ML-r²SCAN+U+rVV10 predicts that CrF₂I (No. 12) has a ΔE to next VB (same spin) of 0.314 eV.

ML-r²SCAN+U predicts that Ba₇ZnMn₆O₂₀ (No. 8) has a modulus of elasticity of 143 GPa.